Learned estimates of DFT results for possibly hypothetical materials (not first-principles results)

C9H14BrN [No. 4], interstitial nitrogen (N_i) | ML-hybrid DFT (HSE06) (remark: further charges may be stable) | (0/1-) charge transition level above the VBM 2.83 eV
Li4Ca2MgSi2N6 [C2/m], Cu on Mg's site | ML-hybrid DFT (HSE06) (remark: further charges may be stable) | (0/1-) charge transition level above the VBM 2.45 eV
Al7InN8 [No. 8], carbon at the nitrogen position (C_N) | ML-r2SCAN with HSE06 band edges (remark: further charges may be stable) | (0/1-) charge transition level above the VBM 1.68 eV
Ga2S3 [Cc], Zn on Ga's site | ML-r2SCAN with HSE06 band edges (remark: further charges may be stable) | (0/1-) charge transition level above the VBM 0.78 eV